Estimated by a model fitted to DFT

Task: estimate the surrogate r2SCAN+rVV10 result for a wurtzite copper(I) iodide (10-10)/orthorhombic bismuth trifluoride (100) stack.
Answer: separation work 0.37 J/m²

Q: What does surrogate r2SCAN+rVV10 give for a tetragonal diiron boride (001)/orthorhombic Cd2GeAs4(001) stack (remark: this method failed a lab check: work of separation)?
A: The separation work is 1.73 J/m².